Machine-learning estimates.

[an ML model of a dielectric-dependent hybrid+SOC] interface of Ca₀.₅Ba₀.₅HfO₃ with AgSb₀.₇₅Ta₀.₂₅O₃ (substrate: KNbO₃(001)) (remark: this method failed a lab check): valence-band edge of Ba₀.₅Ca₀.₅HfO₃ above that of AgTa₀.₂₅Sb₀.₇₅O₃ = -0.83 eV
[ML-r2SCAN+rVV10 with HSE06 band edges] monoclinic ZrO₂ (111)/hexagonal WSe₂ (0001) interface: valence-band edge of ZrO₂ above that of WSe₂ = -2.71 eV
[ML-r2SCAN] GaTlTe₂ (space group I4/mcm, tetragonal), at a temperature of 300 K: κ_lat without phonon-isotope scattering = 0.60 W m⁻¹ K⁻¹
[ML-r2SCAN with HSE06's shift] amorphous Si31S17Se31Te21 (remark: a learned potential made the glass; this method failed a lab check): estimated Tauc gap = 1.83 eV
[ML-HSE06] AgSrAsS₃ (space group Pmn2₁, orthorhombic): estimated band gap Eg = 2.44 eV
[ML-r2SCAN+rVV10] C₁₂H₈Cl₄N₂ (space group C2/c, monoclinic): CBM effective mass = 4.6 m0
[ML-r2SCAN with hybrid band edges] amorphous Ti0.9Hf0.1O2 on GaN (remark: a learned potential made the glass; this method failed a lab check): CBO (Ti₀.₉Hf₀.₁O₂ relative to GaN) = 0.65 eV
[ML-r2SCAN+U on a learned potential's paths] CuBaO₂ (space group Cmcm, orthorhombic), migration of the Ba vacancy, ion charge: 2, path: the easiest: Em = 1.41 eV
[ML-r2SCAN] Pd₃Ir₉La₄(1 0 3) (space group I4mm, tetragonal): work function φ = 3.62 eV
[ML-r2SCAN] K₃Y₂As₃O₁₂ (space group C2/c, monoclinic): estimated band gap Eg = 4.72 eV
[ML-r2SCAN+rVV10] a-Hf-Lu-Sc-O-N (cation ratio Hf:Lu:Sc = 53:35:12, N/(N+O) = 0.49) (remark: a learned potential made the glass): elastic modulus = 143 GPa
[an ML model of the study of a defect (r2SCAN+rVV10, against HSE06's band edges)] GaIn₃Sb₄ (space group I4̄2m, tetragonal), Hᵢ (remark: further charges may be stable): defect formation energy E_f (EF at midgap, most favorable chemical potentials) = 1.77 eV
[ML-r2SCAN] Zn₃Pt₄Hf(0 0 1) (space group I4/mmm, tetragonal): work function φ = 4.20 eV
[ML-r2SCAN+rVV10 with HSE06 band edges] cubic RbCl (100)/cubic LaAlO₃ (100) interface: valence-band edge of RbCl above that of LaAlO₃ = -1.12 eV
[ML-r2SCAN] Sn₆Al₄La₄Si₁₂O₁₃ (space group Immm, orthorhombic): incompressibility = 98 GPa
[ML-r2SCAN+rVV10] I41/amd ZrSiO4(100) on F-43m CdTe(111)B (remark: this method failed a lab check): work per unit area to separate the interface into two free surfaces = 0.49 J m-2